At the ML-r²SCAN+U level, triclinic AgMnHF$_{6}$ [P1, No. 1] shows an effective mass of electrons of 2.33 mₑ.